Machine-learning estimates, not calculations

Q: What does ML-predicted r2SCAN+rVV10 give for P63mc BeO(11-20) on R-3m RbNdS2(10-14)?
A: The W_sep is 0.53 J/m2.

Task: estimate the ML-predicted r2SCAN+rVV10 result for the tetragonal Ca2ZnN2 (001)/β-TeO3 (01-12) interface.
Answer: W_sep 3.1 J/m2

Task: estimate the ML-predicted r2SCAN+rVV10 result for Pnma YF3(010) on Pnma BaCeO3(001).
Answer: W_sep 1.25 J/m2

Task: estimate the ML-predicted r2SCAN+rVV10 result for the tetragonal MgSiAs2 (101)/trigonal BaZnO2 (01-12) interface.
Answer: W_sep 1.68 J/m2